Estimated by a model fitted to DFT

formula; space group; system; method; result
cubic Y2O3; Ia-3; I at an O site paired with a Li atom at an interstitial site; ML-estimated HSE06; defect-pair binding energy for I_O(+1) + Li_i(+1) → I_O–Li_i(+2) -0.05 eV
diamond (carbon); -; Be at a substitutional site paired with a vanadium interstitial defect; surrogate HSE06 hybrid DFT; E_b for p-type limit, E_F = E_v (positive if bound) 4.31 eV
rock-salt MgO; -; V_Mg-Fe_i pair; ML-predicted HSE06; binding energy of the pair in charge state +1 4.33 eV
monoclinic HfO2; -; F_i-N_i complex; surrogate HSE06; binding energy of the -4 complex -0.1 eV
alpha-quartz GeO2; P3121; complex of Lu at a Ge site and N substituting for O; ML-estimated HSE06; complex binding energy for total charge -1 -0.12 eV
hafnon, HfSiO4; -; complex of Y at a site normally held by Hf and the Ba-on-Si substitution at nearest-neighbour separation; ML-estimated HSE06; fixed-charge binding energy for Ba_Si(+2) + Y_Hf(-1) → Ba_Si–Y_Hf(+1) 0.76 eV
Si2N2O; Cmc21; O_Si-Sc_Si complex; surrogate HSE06; binding energy (positive if they attract) (Fermi level at the conduction band's bottom) -1.06 eV
ZB InP; -; Li on the In site beside Ca substituting for In; estimated HSE06; complex binding energy for total charge -3 -0.57 eV
α-aluminum oxide; -; vanadium in an interstitial position complexed with substitutional Te on the O site; ML-DFT-HSE06; binding energy of the complex (energy released on pairing) for EF at midgap 0.57 eV
α-quartz SiO2; P3221; K_i interstitial beside the O vacancy; ML-estimated HSE06; binding energy, neutral complex from neutral partners 1.57 eV
In0.5Ga0.5As, with In and Ga in alternate (001) planes (the real alloy is mostly random); -; single La atom replacing Ga with Mn at an interstitial site as its nearest neighbour; ML-HSE06; fixed-charge binding energy (q = +2) 0.16 eV
wurtzite AlN; -; Hf on Al's site next to interstitial Cl; ML-HSE06; binding energy of the neutral pair 2.98 eV